Machine-learning estimates, not calculations

Al(001) on Ta-ended Ta2B(001) (CuAl2 structure); ML-predicted r²SCAN+rVV10 (remark: this method has passed no lab check, and failed one on pairs that react); work of separation W_sep: 3.73 J m⁻²
I-4 Zr3Te(110) covered by P63/mcm Zr5Si3(10-10); ML-predicted r²SCAN+rVV10; work of separation W_sep: 3.72 J m⁻²
P63/mmc Pm(0001) on I4/mcm CuAl2(110); ML-predicted r²SCAN+rVV10; work of separation W_sep: 2.71 J m⁻²
I41/amd ScVO4(100) covered by P63/mmc Hf2S(0001); ML-predicted r²SCAN+rVV10 (remark: this method failed a lab check: work of separation); work of separation W_sep: 3.13 J m⁻²
Pm-3m AuZn(100) covered by P63/mmc Lu(10-11); ML-predicted r²SCAN+rVV10; work of separation W_sep: 3.66 J m⁻²
Fm-3m LiBr(110) covered by F-43m GaAs(110); ML-predicted r²SCAN+rVV10; work of separation W_sep: 0.62 J m⁻²
Pnma GdScO3(100) covered by Pnma SrNbO3(100); ML-predicted r²SCAN+rVV10 (remark: this method failed a lab check: work of separation); work of separation W_sep: 3.29 J m⁻²
P4/mmm TiAl(101) on P-4m2 AlGaAs2(100) [zincblende (110)]; ML-predicted r²SCAN+rVV10 (remark: this method failed a lab check: work of separation); work of separation W_sep: 1.93 J m⁻²
P42/mnm SnO2(101) covered by P-6m2 WN(10-10); ML-predicted r²SCAN+rVV10 (remark: this method failed a lab check: work of separation); work of separation W_sep: 1.69 J m⁻²
C2/c Pd5B2(100) covered by P-31m Ta2N(10-10); ML-predicted r²SCAN+rVV10; work of separation W_sep: 4.06 J m⁻²
P-3m1 Ac2O3(0001) covered by F-43m BAs(111)A; ML-predicted r²SCAN+rVV10; work of separation W_sep: 1.59 J m⁻²
Fm-3m NiSi2(111) on P-62m TaN(10-10); ML-predicted r²SCAN+rVV10; work of separation W_sep: 2.99 J m⁻²
P42/mnm Ti2N(110) on I41/amd YSi2(101); ML-predicted r²SCAN+rVV10; work of separation W_sep: 3.8 J m⁻²
Fm-3m PtIn2(111) covered by Fd-3m YRh2(100); ML-predicted r²SCAN+rVV10; work of separation W_sep: 2.68 J m⁻²
P21/c Pt5Se4(001) on R-3m KPrTe2(10-14); ML-predicted r²SCAN+rVV10 (remark: this method failed a lab check: work of separation); work of separation W_sep: 0.82 J m⁻²
Pm-3m TlBr(100) covered by Pm-3m NbIr3(100); ML-predicted r²SCAN+rVV10 (remark: this method failed a lab check: work of separation); work of separation W_sep: 1.03 J m⁻²